Properties predicted by machine learning for known or invented materials.

The V_Sr^{×} defect in strontium lanthanum oxide (Sr2LaO3) in P4/nmm (Sr-rich) was studied in ML-DFT (r2SCAN), where its formation energy equals 0.86 eV.
The V_N^{×} defect in Lu5CN4 in R-3m (N-rich) was studied in ML-DFT (r2SCAN), where its formation energy equals 2.88 eV.
The V_S^{×} defect in Ge3SSe2 in P3m1 (S-rich) was studied in ML-r2SCAN+rVV10, where its formation energy equals 2.15 eV.
Within ML-DFT (r2SCAN), the V_Fr^{×} defect in francium americium oxide (Fr5AmO6) in Cmmm (Fr-rich) is found to have a formation energy of 2.64 eV.
Within ML-DFT (r2SCAN), a neutral O vacancy in Ba7Sb4O19 in P-1 (O-rich) is found to have a formation energy of 0.39 eV.
Within ML-DFT (r2SCAN), the V_Ga^{×} defect in intermetallic ScZn2Ga3 in Cmmm (Ga-rich) is found to have a formation energy of 0.61 eV.
The V_Sb^{×} defect in RuSbAs in P2_1/c (Sb-rich) was studied in ML-r2SCAN+rVV10, where its formation energy equals 3.71 eV.
A neutral S vacancy in Cu3Se2S in I-42m (S-rich) was studied in ML-r2SCAN+D4, where its formation energy equals 1.34 eV.
Within ML-r2SCAN+rVV10, the V_Hg^{×} defect in MgHg3TeS3 in P2_1 (Hg-rich) is found to have a formation energy of 1.93 eV.
Within ML-DFT (r2SCAN), a neutral O vacancy in Ni4In4Ti7TaO24 in R3 (O-rich) is found to have a formation energy of 4.30 eV.
The V_Ca^{×} defect in intermetallic Ca2Mg7 in R-3m (Ca-rich) was studied in ML-DFT (r2SCAN), where its formation energy equals 1.81 eV.
The V_C^{×} defect in ScB3C3 in P-62m (C-rich) was studied in ML-DFT (r2SCAN), where its formation energy equals 2.49 eV.
Within ML-r2SCAN+rVV10, the V_S^{×} defect in potassium platinum tin sulfide (K2Pt3SnS6) in R-3m (S-rich) is found to have a formation energy of 2.58 eV.
The V_N^{×} defect in Sr5ZrZn2Sb2N4 in P-3m1 (N-rich) was studied in ML-r2SCAN+rVV10, where its formation energy equals 2.93 eV.
The V_N^{×} defect in Na2B5C2N3 in C2 (N-rich) was studied in ML-DFT (r2SCAN), where its formation energy equals 6.84 eV.
Within ML-DFT (r2SCAN), the V_Y^{×} defect in strontium yttrium oxide (Sr2YO4) in Pbam (Y-rich) is found to have a formation energy of 12.78 eV.